# Properties predicted by machine learning for real and hypothetical materials

Q: What does ML-r2SCAN with HSE06 band edges give for a Th-on-Mg antisite defect (Th(Mg)) in Mg2ThSi8O20 (Cm, monoclinic) (remark: further charges may be stable)?
A: The trap level Et − Ev (+1/0) is 5.84 eV.

Task: estimate the ML-r2SCAN with HSE06 band edges result for a Cl dopant on an O site (Cl(O)) in CaZn3O4 (Cm, monoclinic) (remark: further charges may be stable).
Answer: trap level Et − Ev (+1/0) 2.95 eV

Task: estimate the ML-hybrid DFT (HSE06) result for interstitial Li in Pd3P2S8 (P-3m1) (remark: further charges may be stable).
Answer: trap level Et − Ev (+1/0) 2.21 eV

Q: What does ML-hybrid DFT (HSE06) give for an O dopant on a Se site (O(Se)) in GeSe (Pnma, orthorhombic) (remark: further charges may be stable)?
A: The trap level Et − Ev (+1/0) is 0.01 eV.

Task: estimate the ML-r2SCAN with HSE06 band edges result for a native S interstitial (S(i)) in Mg3SeS6 (R-3, rhombohedral) (remark: further charges may be stable).
Answer: trap level Et − Ev (+1/0) 0.77 eV

Q: What does ML-hybrid DFT (HSE06) give for a S dopant on a F site (S(F)) in CaSr2F6 (Pm, monoclinic) (remark: further charges may be stable)?
A: The trap level Et − Ev (+1/0) is 3.72 eV.

Q: What does ML-r2SCAN+rVV10 with HSE06 band edges give for a B vacancy (V(B)) in LaNdB2O6 (Pnma, orthorhombic) (remark: further charges may be stable; 4f levels left out)?
A: The trap level Et − Ev (+1/0) is 1.85 eV.

Task: estimate the ML-r2SCAN with HSE06 band edges result for a S vacancy (V(S)) in LiBaInS3 (Cmcm, orthorhombic) (remark: further charges may be stable).
Answer: trap level Et − Ev (+1/0) 1.72 eV